Properties predicted by machine learning.

ML-r²SCAN+rVV10 shifted to the HSE06 gap gives CuP4S4I (space group #64) a predicted absorption threshold measured from the band-gap energy of 0.20 eV.
ML-r²SCAN gives Ga28Fe26Ir4Rh7 (space group #115) a lowest free-carrier plasma energy of 2.5 eV.
ML-r²SCAN predicts that La2Pd4InSn3 (space group #115) has an imaginary part of the dielectric constant due to interband transitions at 5 eV of 7.5.
ML-r²SCAN+rVV10 gives the TaSi2(11−21)–Ru(0001) interface (remark: this method failed a lab check) an equilibrium wetting angle θeq of 60 °.